Estimates for ideal, clean interfaces

ZnWO₄ (010)–La (001) interface
functional: ML-estimated r2SCAN+rVV10
remark: this method failed a lab check: a work of adhesion's change between two substrates
work of separation (WoS): 1.9 J m⁻²

Pm-3m VRh3(110) on P-62m TaN(10-11)
functional: ML-estimated r2SCAN+rVV10
work of interfacial separation: 3.95 J m⁻²

Hf (0001)/CsCl (100)
functional: ML-estimated r2SCAN+rVV10
remark: this method failed a lab check: work of separation
work of interfacial separation: 0.86 J m⁻²

Ag₃PSe₄ (010)/Ca₄P₂O (101)
functional: ML-estimated r2SCAN+rVV10
work of interfacial separation: 1.07 J m⁻²

Ru (0001)/MoSi₂ (110)
functional: ML-estimated r2SCAN+rVV10
work of interfacial separation: 5.1 J m⁻²

Mo₅Si₃ (110)/CdSnP₂ (110)
functional: ML-estimated r2SCAN+rVV10
remark: this method failed a lab check: work of separation
work of interfacial separation: 2.61 J m⁻²

KNdTe₂ (101̄4)/MgGeP₂ (110)
functional: ML-estimated r2SCAN+rVV10
work of interfacial separation: 0.52 J m⁻²

IrO₂ (100)/PdHg (111)
functional: ML-estimated r2SCAN+rVV10
work of interfacial separation: 1.73 J m⁻²